# Machine-learning estimates for materials that may not exist (not simulated directly)

When a cubic NaBr (100)/cubic ThNiSn (110) heterostructure is calculated with ML-r2SCAN+rVV10 with HSE06 band edges, the valence band lineup (NaBr measured from ThNiSn) is -4.1 eV. We ran ML-r2SCAN+rVV10 with HSE06 band edges on Fm-3m Li2S(110) on P63/mmc MoSe2(0001) and found that its valence band lineup (Li₂S measured from MoSe₂) is -0.7 eV.